cubic strontium oxide (100)/tetragonal CsAuCl3(112) was studied in ML-r2SCAN+rVV10 with HSE06 band edges, where its conduction offset (film less substrate) equals 4.24 eV. tetragonal Bi2OS2(001)/tetragonal tin monoxide (001) was studied in ML-r2SCAN+rVV10 with HSE06 band edges, where its conduction offset (film less substrate) equals -0.15 eV. Within ML-r2SCAN+rVV10 with HSE06 band edges, zinc-blende aluminum antimonide (100)/cubic lead selenide (100) is found to have a conduction offset (film less substrate) of 1.51 eV. Within ML-r2SCAN+rVV10 with HSE06 band edges, cubic ruthenium monosilicide (100)/trigonal palladium thiophosphate (0001) is found to have a conduction offset (film less substrate) of -0.36 eV. Within ML-r2SCAN+rVV10 with HSE06 band edges, orthorhombic germanium selenide (001)/rhombohedral RbLaO2(0001) is found to have a conduction offset (film less substrate) of -3.95 eV. Within ML-r2SCAN+rVV10 with HSE06 band edges, Fm-3m CdF2(110) on C2/m Zn2V2O7(021) is found to have a conduction offset (film less substrate) of 0.11 eV. Within ML-r2SCAN+rVV10 with HSE06 band edges, tetragonal zinc silicon arsenide (100)/cubic indium phosphide (110) is found to have a conduction offset (film less substrate) of 0.77 eV. Within ML-r2SCAN+rVV10 with HSE06 band edges, tetragonal InGaAs2(100) [zincblende (110)]/hexagonal molybdenum ditelluride (0001) is found to have a conduction offset (film less substrate) of -0.39 eV.